ML estimates for real and hypothetical materials (not first-principles results):

ML-r2SCAN+rVV10 run on BaAg8Te6 [R-3] finished: plasma energy = 2.00 eV
ML-r2SCAN with HSE06 band edges run on NdTa2Hg2BiO10 [Cc], Hg on Ta's site, in the growth that favours it most (remark: further charges may be stable) finished: formation energy ΔE_f with the Fermi level at the center of the bandgap = 1.95 eV
ML-HSE06+SOC run on ZnS0.1875Se0.75Te0.0625–gallium arsenide heterointerface on In0.1875Al0.8125As(001) (remark: this method failed a lab check) finished: valence band lineup (first layer measured from the second layer) = -0.83 eV
ML-HSE06 run on tetragonal Pt-Zn compound PtZn3 [P4/mmm, tetragonal] finished: estimated band gap = 0.00 eV
ML-r2SCAN run on hexagonal magnesium nickel phosphide MgNi6P4 [P-6m2, hexagonal] finished: estimated band gap = 0.00 eV
ML-r2SCAN+rVV10 with HSE06 band edges run on dirhodium phosphide (110) on CZTSe(100) (remark: this method failed a lab check) finished: n-type barrier height = 0.26 eV
ML-r2SCAN run on orthorhombic sodium barium silver antimonide Na2BaAg2Sb2 [Cmmm, orthorhombic] finished: effective mass of electrons = 0.31 m0
ML-r2SCAN run on glassy TaNiP (atomic ratio Ta:Ni:P = 67:23:10) (remark: a learned potential made the glass) finished: energy of formation ΔE_f = -0.16 eV/atom
ML-r2SCAN with HSE06's shift run on Al12Hf9.9Si9.5Zr3.9O64.7 glass (remark: a learned potential made the glass; this method failed a lab check) finished: estimated optical band gap E_g from the Tauc plot = 5.72 eV
ML-r2SCAN run on Ga2AsP(110) covered by Zr2Rh finished: interfacial energy γ = -0.36 J m⁻²
ML-r2SCAN run on ScV2O4 [Fd-3m], (111) surface finished: specific surface energy = 1.87 J m⁻²
ML-r2SCAN run on tetragonal BaO7Si2Sr2 [P-421m, tetragonal], neutral O vacancy defect (Vac_O), O-rich finished: formation enthalpy = 5.87 eV
ML-r2SCAN run on tetragonal Sr-Li-In-Ir compound Sr2Li11In20Ir3 [I4/mmm, tetragonal] finished: mean linear CTE at room temperature = 20.4 ppm/°C
an ML model of a dielectric-dependent hybrid+SOC run on KTaxSb1−xO3 (x = 0.25)–La0.5Bi0.5Al0.25Lu0.75O3 heterointerface on K0.5Ag0.5NbO3(001) (remark: this method failed a lab check) finished: valence band lineup (first layer measured from the second layer) = -1.78 eV
ML-r2SCAN+rVV10 run on Ti2CCl2/ML h-BN contact finished: unrelaxed W_sep = 0.26 J m⁻²
ML-HSE06 run on orthorhombic barium gold gallium sulfide BaAuGaS3 [Cmcm, orthorhombic] finished: estimated band gap = 1.47 eV
an ML model of the study of adsorption in HSE06 (starting from r2SCAN's structures) run on Rb10Nb5Se2S3Cl25 [R3m], (01-12) surface finished: H adsorption energy (HSE06) = 0.10 eV
an ML model of a dielectric-dependent hybrid+SOC run on β-(AlxGa1−x)2O3 (x = 0.25)–β-AlxIn1−xGaO3 (x = 0.5) heterointerface on β-Al1.5Ga0.5O3(001) (remark: this method failed a lab check) finished: conduction band lineup (second layer measured from the first layer) = -0.58 eV
ML-r2SCAN+rVV10 run on AlScP2 [I-42d] finished: mean linear CTE at room temperature = 2.9 ppm/°C
ML-r2SCAN run on Si–Sc–Al–Ti–O–N glass (15.7 at.% Si, 11.7 at.% Sc, 7.8 at.% Al, 3.9 at.% Ti, 45.7 at.% O and 15.2 at.% N) (remark: a learned potential made the glass) finished: estimated electronic band gap taking tail states into account = 2.52 eV
ML-r2SCAN+rVV10 run on monoclinic palladium telluride Pd5Te [C2/m, monoclinic] finished: estimated band gap = 0.00 eV
ML-r2SCAN run on monoclinic Ag2CuHf4S9Sb [Cm, monoclinic], neutral S vacancy defect (Vac_S), S-rich finished: formation enthalpy = 2.76 eV
ML-r2SCAN+rVV10 with HSE06 band edges run on tin(100) deposited on boron nitride (110) (zinc blende structure) finished: n-type barrier height = 2.29 eV
ML-r2SCAN+rVV10 with HSE06 band edges run on LSO(10-1)/InGaSb2(100) [zincblende (110)] finished: valence band lineup (film measured from the substrate) = -3.94 eV